Rb3SI (Pnma, #62) by ML-r²SCAN+rVV10 -> estimated energy gap 2.2 eV
a-Al0.66Si0.16La0.1Y0.08O1.58 by ML-HSE (remark: a learned potential made the glass) -> estimated bandgap with tail states 5.5 eV
Sr5Sn2N6 (Pbam, #55), (100) slab by ML-r²SCAN -> VBM depth below vacuum 2.5 eV
MgVPt6 (P4/mmm), neutral Pt vacancy, Pt-rich by ML-r²SCAN -> formation energy 1.7 eV